These calculated values have been blurred a little, so none is exact.

At the approximate DFT (r2SCAN) level, the minimum energy found with respect to the nearest pair for charge +1 and defect–defect distance 3.38 Å for Hf on Si's site next to O on N's site in beta-Si3N4 (P63/m) is 0.93 eV.
The short answer is that the approximate DFT (r2SCAN) minimum energy found with respect to the nearest pair for charge -2 and defect–defect distance 3.85 Å for a Zn–Sn defect pair (Zn_Si–Sn_Si) in diamond cubic Si is about -0.10 eV.
We report the approximate DFT (r2SCAN) minimum energy found with respect to the nearest pair for charge -1 and defect–defect distance 4.36 Å for B on C's site next to a vacancy of C in 3C-SiC (F-43m) as about 0.7 eV.
The approximate DFT (r2SCAN) data give the minimum energy found with respect to the nearest pair for charge -3 and defect–defect distance 3.74 Å for a vacancy–As defect pair (V_Ga–As_N) in hexagonal GaN (remark: As_N–v_Ga can rearrange into a lower defect) as about 1.7 eV.
